Machine-learning estimates, not calculations

formula & space group & case & functional & remark & result \\
\hline
wurtzite GaN & P63mc & interstitial Be next to interstitial Ni & ML-predicted HSE06 & - & pairing energy (> 0 is attractive) for $\mathrm{Be_{i}}^{••}$ + $\mathrm{Ni_{i}}^{••}$ → ($\mathrm{Be_{i}}$-$\mathrm{Ni_{i}}$)$^{••••}$ -1.69 eV \\
hafnium orthosilicate & I4$_{1}$/amd, tetragonal & $\mathrm{La_{Hf}}$-$\mathrm{Zn_{Si}}$ associate & ML-estimated HSE06 & - & pairing energy (> 0 is attractive) for neutral pair from neutral constituents 0.72 eV \\
CdTe & F-43m & Zr migration by the interstitial mechanism, zinc-blende, charge +4 & ML-estimated r2SCAN & - & migration barrier 1.49 eV \\
zinc-blende ZnS & F-43m & vacancy of Zn next to interstitial Fe & estimated HSE06 & - & pairing energy (> 0 is attractive) for $\mathrm{Vac_{Zn}}$′′ + $\mathrm{Fe_{i}}^{•}$ → ($\mathrm{Vac_{Zn}}$-$\mathrm{Fe_{i}}$)′ 1.75 eV \\
tetragonal zirconium oxide & - & $\mathrm{W_{i}}$ diffusion, q=+6 & estimated HSE06 & - & migration barrier 3.2 eV \\
rutile GeO2 & P42/mnm & B on Ge's site next to N on O's site & ML-HSE06 & - & pairing energy (> 0 is attractive) for neutral pair from neutral constituents 0.83 eV \\
wurtzite zinc(II) oxide & - & $\mathrm{Cu_{i}}$ diffusion, q=+2 & estimated r2SCAN & - & migration barrier 0.57 eV \\
elemental silicon-I & - & $\mathrm{Pd_{Si}}$-$\mathrm{Na_{i}}$ associate & ML-HSE06 & - & pairing energy (> 0 is attractive) for neutral pair from neutral constituents 0.86 eV \\
w-aluminium nitride & - & $\mathrm{Ag_{Al}}$-$\mathrm{Vac_{Al}}$ associate & surrogate HSE06 & - & pairing energy (> 0 is attractive) for neutral pair from neutral constituents 1.41 eV \\
diamond-cubic carbon & - & $\mathrm{Re_{i}}$ diffusion, q=0 & surrogate r2SCAN & - & migration barrier 3.47 eV \\
tetragonal strontium titanium oxide & I4/mcm, tetragonal & $\mathrm{Y_{Sr}}$-$\mathrm{Vac_{Sr}}$ associate & estimated HSE06 & - & pairing energy (> 0 is attractive) for $\mathrm{Y_{Sr}}^{•}$ + $\mathrm{Vac_{Sr}}^{×}$ → ($\mathrm{Y_{Sr}}$-$\mathrm{Vac_{Sr}}$)$^{•}$ 0.01 eV \\
β-gallia & - & $\mathrm{Y_{Ga}}$-$\mathrm{O_{i}}$ associate & ML-HSE06 & - & pairing energy (> 0 is attractive) for $\mathrm{Y_{Ga}}^{×}$ + $\mathrm{O_{i}}^{×}$ → ($\mathrm{Y_{Ga}}$-$\mathrm{O_{i}}$)$^{×}$ 0.42 eV \\
A-lanthanum(III) oxide & - & $\mathrm{Na_{La}}$-$\mathrm{Cr_{i}}$ associate & ML-predicted HSE06 & - & pairing energy (> 0 is attractive) for $\mathrm{Na_{La}}^{×}$ + $\mathrm{Cr_{i}}^{••••}$ → ($\mathrm{Na_{La}}$-$\mathrm{Cr_{i}}$)$^{••••}$ 1.54 eV \\
α-quartz silicon dioxide & P3$_{2}$21, trigonal & $\mathrm{As_{Si}}$-$\mathrm{Sr_{Si}}$ associate & ML-HSE06 & - & pairing energy (> 0 is attractive) for neutral pair from neutral constituents 3.89 eV \\
zinc-blende InP & F-43m & Nb on In's site next to Te on P's site & surrogate HSE06 & - & pairing energy (> 0 is attractive) for E$_{F}$ at the VBM -0.78 eV \\
zinc-blende Si$_{0.5}$Ge$_{0.5}$ & F$\bar{4}$3m, cubic & $\mathrm{Ga_{Ge}}$-$\mathrm{In_{Si}}$ associate, an ordered alloy & ML-HSE06 & - & pairing energy (> 0 is attractive) for $\mathrm{Ga_{Ge}}$′ + $\mathrm{In_{Si}}$′ → ($\mathrm{Ga_{Ge}}$-$\mathrm{In_{Si}}$)′′ -0.5 eV \\
corundum (aluminium oxide) & - & $\mathrm{B_{Al}}$-$\mathrm{H_{i}}$ associate & ML-HSE06 & - & pairing energy (> 0 is attractive) for E$_{F}$ at midgap 0.99 eV \\
polar orthorhombic hafnium dioxide & - & $\mathrm{Pd_{i}}$ diffusion, q=0 & ML-estimated r2SCAN & - & migration barrier 1.12 eV \\
diamond-cubic germanium & Fd$\bar{3}$m, cubic & $\mathrm{C_{Ge}}$-$\mathrm{F_{Ge}}$ associate & estimated HSE06 & shallow levels aren't counted & double acceptor level (1-/2-) above E$_{v}$ 0.72 eV \\
4H-carborundum & - & vacancy-mediated nickel diffusion on the silicon sublattice, q=-2 & ML-estimated r2SCAN & - & migration barrier 3.47 eV \\
cassiterite (stannic oxide) & - & $\mathrm{Ca_{Sn}}$-$\mathrm{Mg_{Sn}}$ associate & estimated HSE06 & shallow levels aren't counted & triple acceptor level (2-/3-) above E$_{v}$ 2.09 eV \\
c-boron nitride & - & $\mathrm{Mn_{B}}$-$\mathrm{Sn_{B}}$ associate & ML-predicted HSE06 & - & pairing energy (> 0 is attractive) for neutral pair from neutral constituents 3.24 eV \\
2H-tungsten(IV) selenide & - & $\mathrm{Ge_{W}}$-$\mathrm{Re_{W}}$ associate & surrogate HSE06 & shallow levels aren't counted & acceptor level (0/1-) above E$_{v}$ 0.35 eV \\
ordered zinc-blende In$_{0.5}$Ga$_{0.5}$As & - & $\mathrm{Se_{i}}$ diffusion, q=0 & estimated HSE06 & - & migration barrier 0.68 eV \\